| formula | theory | remark | formation energy per atom [eV atom⁻¹] |
|---|---|---|---|
| Cu41B31Ni19Zr9 metallic glass | ML-r²SCAN | a learned potential made the glass | -0.11 |
| amorphous Sb15Si19Te66 | ML-r2SCAN+rVV10 | a learned potential made the glass | 0.02 |
| a-Ga2O3-Nb2O5-HfO2 (31.8 mol% Ga2O3 and 23.3 mol% Nb2O5, balance HfO2) | ML-r2SCAN+rVV10 | a learned potential made the glass | -2.81 |
| amorphous Li2O-doped SiO2 (23.5 mol% Li2O) | ML-r2SCAN+rVV10 | a learned potential made the glass | -2.85 |
| a-La2O3-TiO2-Sc2O3-SiO2 (30.4 mol% TiO2, 11.2 mol% Sc2O3 and 9.6 mol% SiO2, balance La2O3) | ML-r2SCAN+rVV10 | a learned potential made the glass | -3.66 |
| a-Ni49W24N22Si5 | ML-r²SCAN | a learned potential made the glass | 0.00 |
| a-Bi2O3-TiO2 (27.6 mol% TiO2, balance Bi2O3) | ML-r2SCAN+rVV10 | a learned potential made the glass | -1.67 |
| a-Nb2O5-Ta2O5-ZrO2 (34.7 mol% Ta2O5 and 30.5 mol% ZrO2, balance Nb2O5) | ML-r2SCAN+rVV10 | a learned potential made the glass | -3.05 |
| Fe0.7B0.3 metallic glass | ML-r²SCAN | a learned potential made the glass | -0.02 |
| a-In2O3-GeO2-SnO2-SiO2 (37.7 mol% GeO2, 10.1 mol% SnO2 and 7.2 mol% SiO2, balance In2O3) | ML-r2SCAN+rVV10 | a learned potential made the glass | -1.84 |
| Ni62Co16P14B8 metallic glass | ML-r²SCAN | a learned potential made the glass | -0.17 |
| a-SrO-Bi2O3-Y2O3-Ga2O3 (25 mol% Bi2O3, 12.1 mol% Y2O3 and 5.7 mol% Ga2O3, balance SrO) | ML-r2SCAN+rVV10 | a learned potential made the glass | -2.44 |
| a-Na2O-B2O3-SiO2-HfO2 (29.9 mol% Na2O, 19.4 mol% B2O3 and 16.4 mol% HfO2, balance SiO2) | ML-r2SCAN+rVV10 | a learned potential made the glass | -2.74 |
| Co76B10Fe9Y5 metallic glass | ML-r²SCAN | a learned potential made the glass | 0.03 |
| a-Te57Se27Ge16 | ML-r2SCAN+rVV10 | a learned potential made the glass | 0.00 |
| a-SiO2-Al2O3-MgO (19.8 mol% Al2O3 and 13.2 mol% MgO, balance SiO2) | ML-r2SCAN+rVV10 | a learned potential made the glass | -3.03 |
| amorphous Al80Si12Cu8 oxide | ML-r2SCAN+rVV10 | a learned potential made the glass | -3.07 |
| amorphous TiO2-doped In2O3 (7.7 mol% TiO2) | ML-r2SCAN+rVV10 | a learned potential made the glass | -1.85 |
| a-Si0.9Hf0.1O0.8N0.8 | ML-r2SCAN+rVV10 | a learned potential made the glass | -1.98 |
| Zr51B28Hf16Si5 metallic glass | ML-r²SCAN | a learned potential made the glass | -0.28 |
| a-B67N33 (2.518 g/cm3) | ML-r2SCAN+rVV10 | a learned potential made the glass | -0.48 |
| amorphous Zn51In29Mo20 oxide | ML-r2SCAN+rVV10 | a learned potential made the glass | -1.84 |
| a-SnO2-In2O3-Ga2O3-HfO2 (20.3 mol% In2O3, 14.9 mol% Ga2O3 and 13.5 mol% HfO2, balance SnO2) | ML-r2SCAN+rVV10 | a learned potential made the glass | -2.03 |
| a-Nb2O5-Ga2O3-La2O3-Ta2O5 (15 mol% Ga2O3, 13 mol% La2O3 and 10 mol% Ta2O5, balance Nb2O5) | ML-r2SCAN+rVV10 | a learned potential made the glass | -2.89 |
| amorphous Nb71Si29 oxide | ML-r2SCAN+rVV10 | a learned potential made the glass | -2.87 |
| a-B84Al11P5 | ML-r²SCAN | a learned potential made the glass | 0.02 |
| amorphous Sb32Zn23As21Se24 | ML-r2SCAN+rVV10 | a learned potential made the glass | -0.18 |
| a-S48Ge30Se22 | ML-r2SCAN+rVV10 | a learned potential made the glass | -0.23 |
| a-B2O3-HfO2-ZrO2-SiO2 (22.9 mol% HfO2, 22.9 mol% ZrO2 and 11.4 mol% SiO2, balance B2O3) | ML-r2SCAN+rVV10 | a learned potential made the glass | -2.96 |
| a-Al2O3-K2O-HfO2 (30.2 mol% Al2O3 and 24.8 mol% K2O, balance HfO2) | ML-r2SCAN+rVV10 | a learned potential made the glass | -3.17 |
| amorphous Y58Ba42 oxide | ML-r2SCAN+rVV10 | a learned potential made the glass | -3.44 |
| a-Se79Te14Sb7 | ML-r2SCAN+rVV10 | a learned potential made the glass | 0.06 |